monoclinic C20H14OS (P21/m) | ML-r²SCAN+U and HSE06 | electronic permittivity 3.41
triclinic F12 Pb1 Tc2 (P-1) | ML-HSE | electronic permittivity 2.69